compound & space group & functional & remark & result \\
\hline
In(101) on Ti-ended TiB2(0001) (aluminium diboride structure) & - & ML-r²SCAN+rVV10 & this method failed a lab check & Young contact angle θ_Y 0 ° \\
ZrMg3Ni8 & R3m & ML-r2SCAN meta-GGA & - & Poisson's coefficient ν 0.296 \\